crystal  functional  specific interfacial energy [J/m2]
La4Rh3 on Ge(110)  ML-r2SCAN  -0.7
6H-SiC(0001) contacted by Ti<sub>3</sub>AlC<sub>2</sub>  ML-r2SCAN  -1.5
InP(100) contacted by C<sub>49</sub>-TiSi<sub>2</sub>  ML-r2SCAN  0.6
Ga<sub>2</sub>AsP(110) contacted by Hf<sub>5</sub>Ge<sub>3</sub>  ML-r2SCAN  0.4
AlGaN<sub>2</sub>(0001) contacted by YZn<sub>3</sub>  ML-r2SCAN  0.7
Zr3Ir on AlN(10-10)  ML-r2SCAN  1.2
Ti3Pt5 on AlGaN2(000-1)  ML-r2SCAN  1.5
InAlP<sub>2</sub>(001) contacted by Cd  ML-r2SCAN  0.5